Surrogate-model predictions

[ML-predicted r2SCAN+rVV10] MoO2(100) [P2_1/c] grown on Pt(100) [Fm-3m]: interface separation energy = 2.1 J/m²
[ML-predicted r2SCAN+rVV10] Fm-3m HfO2(110) on P3121 Te(10-10): interface separation energy = 0.5 J/m²
[ML-predicted r2SCAN+rVV10] IrSi(011) [Pnma] grown on HoHg(111) [Pm-3m]: interface separation energy = 3.1 J/m²
[ML-predicted r2SCAN+rVV10] Fm-3m Au(111) on P-3m1 CaMg2Bi2(0001) (remark: this method failed a lab check: work of separation): interface separation energy = 1.4 J/m²